{"compound": "CdZn2SbI3", "space_group": "Pmm2", "method": "ML-r2SCAN+rVV10, without spin-orbit coupling, averaged at 300 K", "average hole effective mass [m_e]": 0.3}
{"compound": "Sr2CdCrO6", "space_group": "P21/c", "system": "(111) surface, from the bulk band edges", "method": "ML-DFT (r2SCAN)", "valence band maximum below the vacuum level [eV]": 6.1}
{"compound": "Cs2Na2CaZnSn2", "space_group": "P2_1/m", "method": "ML-DFT (r2SCAN)", "electron effective mass m* [m_e]": 0.5}
{"compound": "CaRuSeO6", "space_group": "P-31c", "method": "ML-r2SCAN and HSE06", "total (electronic + ionic) dielectric constant": 12}
{"compound": "In0.625Ga0.375As0.8125P0.1875/ZnSe, coherently strained to (001)-oriented In0.125Al0.875Sb", "method": "ML-HSE06+SOC", "remark": "this method failed a lab check", "VBO (In0.625Ga0.375As0.8125P0.1875 − ZnSe) [eV]": 0.6}
{"compound": "PrIrS3", "space_group": "P2_1/m", "method": "ML-r2SCAN+rVV10", "total (electronic + ionic) dielectric constant": 20}
{"compound": "Rh2Sn contact on Ge(001)", "method": "ML-DFT (r2SCAN)", "energy per unit interface area [J/m^2]": 0.2}
{"compound": "I4/mmm Na2HgO2(001) on Cm ScAl3N4(010) [wurtzite (11-20)]", "method": "ML-r2SCAN+rVV10 with HSE06 band edges", "VBO (Na2HgO2 − ScAl3N4) [eV]": -0.7}
{"compound": "AgY4GaSe8", "space_group": "P-42m", "method": "ML-r2SCAN+rVV10", "remark": "without LO-TO splitting", "highest-frequency Γ mode without LO–TO splitting [cm-1]": 252}
{"compound": "MgNiAlSn", "space_group": "F-43m", "method": "ML-DFT (r2SCAN)", "predicted bandgap energy [eV]": 0.0}
{"compound": "KTa0.5Nb0.5O3/CaSnO3, coherently strained to (001)-oriented AgTa0.25Nb0.75O3", "method": "an ML model of a dielectric-dependent hybrid+SOC", "remark": "this method failed a lab check", "CBO (CaSnO3 − KTa0.5Nb0.5O3) [eV]": 1.1}
{"compound": "Al4Co9C2", "space_group": "P-3m1", "system": "(10-12) surface plane", "method": "ML-r2SCAN+rVV10", "vacuum work function [eV]": 4.8}
{"compound": "Y2ZnGa5", "space_group": "I4mm", "method": "ML-DFT (r2SCAN)", "predicted bandgap energy [eV]": 0.0}
{"compound": "monolayer PbI2 on RhTe2", "method": "ML-r2SCAN+rVV10 with HSE06 band edges", "remark": "this method failed a lab check", "n-type Schottky barrier [eV]": 0.8}
{"compound": "melt-quenched amorphous Se0.34S0.28Sb0.23Si0.15", "method": "an ML model of a learned potential", "mass density (ρ) [g/cc]": 3.7}
{"compound": "Rb2PdTe3O12", "space_group": "R-3m", "method": "ML-r2SCAN+U", "ΔHf [eV per atom]": -1.3}
{"compound": "F-43m AlAs(110) on P3m1 CuScS2(11-20)", "method": "ML-r2SCAN+rVV10 with HSE06 band edges", "VBO (AlAs − CuScS2) [eV]": 0.1}
{"compound": "ZnSe0.6875Te0.3125/AlAs on GaAs(110)", "method": "ML-HSE06+SOC", "remark": "this method failed a lab check", "VBO (ZnSe0.6875Te0.3125 − AlAs) [eV]": 0.1}
{"compound": "MgNb2Bi4", "space_group": "Cmcm", "system": "neutral point defect V_Bi, Bi-rich growth conditions", "method": "ML-r2SCAN+rVV10", "formation energy [eV]": 1.7}
{"compound": "Bi2Sb2TeO5", "space_group": "P2_1/m", "system": "(001) surface plane", "method": "ML-r2SCAN+rVV10", "valence band maximum below the vacuum level [eV]": 5.0}
{"compound": "Gd3AlO6", "space_group": "P-1", "method": "ML-DFT (r2SCAN)", "B0 [GPa]": 141}
{"compound": "melt-quenched amorphous Si0.82Hf0.18Ox", "method": "ML-r2SCAN with HSE06's shift", "remark": "a learned potential made the glass; this method failed a lab check", "predicted Tauc gap [eV]": 6.5}
{"compound": "Tl(0001) on TaSi2(11−21) (C40 structure)", "method": "ML-r2SCAN+rVV10", "remark": "this method failed a lab check", "ideal work of separation (W_sep) [J/m^2]": 1.4}
{"compound": "Cl in Ti at 900 K", "method": "ML-DFT (r2SCAN)", "intergranular segregation free energy [eV]": -0.4}
{"compound": "face-centered cubic Rh(111)/Fe2P-type Pd2Si(0001) junction", "method": "ML-r2SCAN+rVV10", "remark": "this method failed a lab check", "separation work [J/m^2]": 4.0}
{"compound": "Hf(0001) bonded to Al-ended γ-LiAlO2-structured LiAlO2(101)", "method": "ML-r2SCAN+rVV10 with HSE06 band edges", "n-type Schottky barrier [eV]": 2.4}
{"compound": "melt-quenched amorphous magnesium silicon oxynitride (Mg0.59Si0.41O0.827N0.389)", "method": "an ML model of a learned potential", "mass density (ρ) [g/cc]": 2.8}
{"compound": "Ba8Ti4OsRh3O24", "space_group": "I-4", "method": "ML-DFT (r2SCAN)", "remark": "without LO-TO splitting", "highest-frequency Γ mode without LO–TO splitting [cm-1]": 783}
{"compound": "melt-quenched amorphous Te0.52As0.19Sb0.19S0.1", "method": "ML-r2SCAN+D3", "remark": "a learned potential made the glass", "formation energy [eV per atom]": 0.0}
{"compound": "Ge4In2Te2Se5", "space_group": "P4/mbm", "method": "ML-hybrid DFT (HSE06)", "electronic dielectric constant": 13}
{"compound": "Ba6AgP", "space_group": "P-31c", "method": "ML-r2SCAN+rVV10", "elastic shear modulus [GPa]": 6}
{"compound": "IrPd2Sb4", "space_group": "C2/m", "method": "ML-DFT (r2SCAN)", "elastic shear modulus [GPa]": 45}